{"formula": "amorphous Zn59S28Ga13 oxide", "xc": "ML-r2SCAN+rVV10", "remark": "a learned potential made the glass", "elastic modulus (E) [GPa]": 70}